Machine-learning estimates, not calculations

tetragonal ZrSiS(001)/cubic Na2Se(111); ML-estimated r2SCAN+rVV10 (remark: this method failed a lab check: work of separation); work of separation 0.27 J/m²
cubic Al(111)/trigonal CaCd2P2(0001); ML-estimated r2SCAN+rVV10 (remark: this method failed a lab check: work of separation); work of separation 0.96 J/m²